This document contains no calculations or measurements, only machine-learned estimates of what each named method would give. Some random noise has been added.

[estimated r2SCAN] The interface segregation energy (referenced to the dopant inside the semiconductor, negative if the best interface site attracts it) for the C_Si substitutional defect at the interface of SiGe(001) with an overlayer of LaCu<sub>2</sub> (remark: an idealized interface) is -1.38 eV.
Property: segregation energy (final minus initial energy as the dopant leaves the semiconductor interior for the best interface site); system: the C interstitial at the junction of YRh<sub>2</sub> (relaxed from COD 1537870) and silicon(001) (remark: an idealized interface); estimated r2SCAN value: -2.9 eV.
With exchange and correlation described by estimated r2SCAN, the interfacial segregation energy (energy at the preferred interface site, taking the semiconductor interior as zero) for substitutional C at the silicon(110) face beneath a layer of molybdenum (bcc) (remark: an idealized interface) is -0.81 eV.
Using estimated r2SCAN, we find that the segregation energy (minimum dopant energy over interface sites minus its energy within the semiconductor) for the B interstitial at the buried interface of ruthenium-covered germanium(110) (remark: an idealized interface) is about -4.2 eV.
The segregation energy (negative when the best interface site is more stable than a site inside the semiconductor) for titanium disilicide on germanium(001) with vanadium at an interstitial site at the interface (remark: an idealized interface), according to estimated r2SCAN, is -3.4 eV.
Using estimated r2SCAN, we find that the interface segregation energy (referenced to the dopant inside the semiconductor, negative if the best interface site attracts it) for F at an interstitial site at the boundary between SiGe(110) and a film of rhodium silicide (remark: an idealized interface) is -1.5 eV.
Estimated r2SCAN puts the segregation energy per dopant atom for a single Te atom replacing Si sitting between the niobium trialuminide film and the silicon(001) surface (remark: an idealized interface) at about -1.2 eV.
[estimated r2SCAN] The minimum segregation energy (interface minus semiconductor interior, at the most favourable site) for the F_i defect where dinickel germanide meets germanium(110) (remark: an idealized interface) is -0.97 eV.
Q: What is the estimated r2SCAN bulk-to-interface transfer energy (dopant energy at the best interface site minus that in the semiconductor) for the Pd interstitial at the interface that silicon(110) forms with diplatinum silicide (remark: an idealized interface)? A: -1.0 eV.
In the case of MoNi<sub>3</sub> on silicon(110) with interstitial C at the interface (remark: an idealized interface), the segregation energy (energy change on moving the dopant from inside the semiconductor to its most stable interface site) from estimated r2SCAN is -1.7 eV.
In the case of the Bi-on-Si substitution at the buried interface of HfNi<sub>2</sub>Si<sub>2</sub> (relaxed from COD 1539240)-covered silicon(111) (remark: an idealized interface), the bulk-to-interface segregation energy from estimated r2SCAN is -1.4 eV.
[estimated r2SCAN] The best-site segregation energy for Be on the Si sublattice sitting between the tantalum nitride film and the silicon(111) surface (remark: an idealized interface) is -2.7 eV.
Note on the niobium monoxide (relaxed from COD 1010410)/silicon(111) interface with one Zn atom in place of a host Si atom (remark: an idealized interface): segregation energy per dopant atom with estimated r2SCAN is about -2.3 eV.
